Calculated results with some random noise added

compound, case, functional, remark, migration barrier (in all three dimensions) [eV]
zinc-blende AlAs, "diffusing Ta interstitials in charge state 0, unpaired electrons: 1", approximate r2SCAN, "The search reached its limit of time before it had tried every likely hop, so a lower path is likelier than usual; If the spin changes on the way, to 3 unpaired electrons, the barrier in r2SCAN could be as low as 2.01 eV", 2.09